Machine-learning estimates for real and hypothetical materials (not first-principles results)

crystal, theory, remark, W_sep [J m⁻²]
Ru(101̄0) (P6₃/mmc)/Sc₂O₂S(0001) (P6₃/mmc) junction, ML-r2SCAN+rVV10, this method failed a lab check, 1.49
ZrSi₂(021) (Cmcm)/SiO₂(101̄0) (P3₂21) junction, ML-r2SCAN+rVV10, this method failed a lab check, 2.19
I-42d AgGaS2(101) on P-3m1 Ag2F(01-11), ML-r2SCAN+rVV10, this method failed a lab check, 1.01
Pnnm FeSe2(101) on C2/c Ta2O5(100), ML-r2SCAN+rVV10, this method failed a lab check, 0.62
Ti₂AlC(0001) (P6₃/mmc)/Bi(0001) (R3̄m) junction, ML-r2SCAN+rVV10, this method failed a lab check, 2.06
P4/nmm BaZrN2(001) on Fddd Ag2SO4(111), ML-r2SCAN+rVV10, this method failed a lab check, 1.33
ScNbO₄(010) (P2/c)/Na₃As(0001) (P6₃/mmc) junction, ML-r2SCAN+rVV10, this method failed a lab check, 0.63
P-4m2 CdZnTe2(100) [zincblende (110)] on P21/m TiS3(10-1), ML-r2SCAN+rVV10, this method failed a lab check, 0.24
P-6m2 GaSe(0001) on I-42d AgGaS2(110), ML-r2SCAN+rVV10, this method failed a lab check, 0.21
HfN(100) (Fm3̄m)/NdGaO₃(100) (Pnma) junction, ML-r2SCAN+rVV10, this method failed a lab check, 2.29
Cr₂AlC(0001) (P6₃/mmc)/Th(100) (Fm3̄m) junction, ML-r2SCAN+rVV10, this method failed a lab check, 3.49
Cmm2 V2MoO8(010) on P63/mmc BN(0001), ML-r2SCAN+rVV10, this method failed a lab check, 0.25
ZrRu(110) (Pm3̄m)/ZrS₃(001) (P2₁/m) junction, ML-r2SCAN+rVV10, this method failed a lab check, 2.75
NbAs(101) (I4₁md)/HfZrO₄(102̄) (P2₁) [ferroelectric hafnia (210)] junction, ML-r2SCAN+rVV10, this method failed a lab check, 1.52
Pt(100) (Fm3̄m)/NiF₂(110) (P4₂/mnm) junction, ML-r2SCAN+rVV10, this method failed a lab check, 0.91
"P-3m1 HfS2(0001) on Fd-3m Si(100), fit 2", ML-r2SCAN+rVV10, this method failed a lab check, 0.65
W₂B(001) (I4/mcm)/MgB₂(101̄1) (P6/mmm) junction, ML-r2SCAN+rVV10, this method failed a lab check, 4.48
F-43m AlP(100) on Cmcm La3TaO7(001), ML-r2SCAN+rVV10, this method failed a lab check, 2.02
Sr₂Nb₅O₉(001) (P4/mmm)/AlInP₂(100) (P4̄m2) [zincblende (110)] junction, ML-r2SCAN+rVV10, this method failed a lab check, 0.93
Zn₂SnO₄(001) (Imma) [spinel (100)]/Ba₄Sb₂O(001) (I4/mmm) junction, ML-r2SCAN+rVV10, this method failed a lab check, 1.43
ScPd₃(110) (Pm3̄m)/Ho₂O₂Se(0001) (P3̄m1) junction, ML-r2SCAN+rVV10, this method failed a lab check, 1.61
CuSe₂(101) (Pnnm)/Bi₂Te₂Se(0001) (R3̄m) junction, ML-r2SCAN+rVV10, this method failed a lab check, 0.32
R-3m SrZrN2(10-14) on Pnma Ca2SiO4(100), ML-r2SCAN+rVV10, this method failed a lab check, 1.15
KHgF₃(100) (Pm3̄m)/FeSi(100) (P2₁3) junction, ML-r2SCAN+rVV10, this method failed a lab check, 2.57
"ScPt₃(100) (Pm3̄m)/LiAlGe(110) (F4̄3m) junction, lattice match 2", ML-r2SCAN+rVV10, this method failed a lab check, 3.42
LaSe(100) (Fm3̄m)/BaF₂(110) (Fm3̄m) junction, ML-r2SCAN+rVV10, this method failed a lab check, 0.59
HfO₂(110) (Fm3̄m)/SiS₂(100) (Ibam) junction, ML-r2SCAN+rVV10, this method failed a lab check, 0.36
Cu₂MgSiS₄(110) (Pmn2₁)/Bi₂GeO₅(110) (Cmc2₁) junction, ML-r2SCAN+rVV10, this method failed a lab check, 0.73
Pm-3m Sr3SnO(100) on Pm-3m MgAu(110), ML-r2SCAN+rVV10, this method failed a lab check, 1.46
"Pm-3m HfIr3(111) on F-43m BP(110), fit 3", ML-r2SCAN+rVV10, this method failed a lab check, 3.85
MgCl₂(0001) (P3̄m1)/ZnSb(001) (Pbca) junction, ML-r2SCAN+rVV10, this method failed a lab check, 0.16
P-3m1 Sc2C(0001) on R-3m LaCuO2(01-12), ML-r2SCAN+rVV10, this method failed a lab check, 2.31